Estimates, from a fitted model

For each compound: ML-estimated thermal conductivity [W/(m K)]; ML-estimated ΔH_f [eV/atom]
aluminum ytterbium bismuth oxide Al2.81Yb1.19Bi2O9 = 2.73, -2.8
BTe2 = 4.50, 0.07
cobalt fluoride CoF = 12.2, -1.6
palladium selenide Pd2Se = 4.19, -0.25
cadmium strontium fluoride Cd0.8Sr0.2F2 = 1.54, -2.8
lithium silver indium oxide Li0.1Ag0.9InO2 = 4.54, -1.3
GaLaO6Se = 4.40, -2.2
zirconium rhodium iridium antimonide Zr1.12Rh0.196Ir0.784Sb0.9 = 6.1, -1.0
Br9Cl18Cs12Sc3Y2 = 0.58, -2.3
In2CoO4 = 7.8, -1.7
S2N2O = 3.02, 0.15
PrNiSb (F-43m) = 2.71, -1.0
CuCo1.3Sn0.7S4 = 2.29, -0.52
Al0.93B1.9C0.1 = 100, -0.13
Zr0.61Ti0.39OsSb = 7.7, -0.56
scandium bismuth telluride Sc3BiTe2 = 13.7, -1.2
HfSbRh = 9.6, -1.0
NaSmP2H2CO7 (P21/c) = 1.38, -2.3
PtBr4 = 1.39, -0.36
tin bismuth selenide SnBiSe2 = 0.65, -0.38
CaClH4MnO6 = 1.49, -1.5
H4KLiO5W = 1.30, -1.6
Sc0.08Y1.92S3 = 2.30, -2.4
AsMnOSe = 2.71, -0.9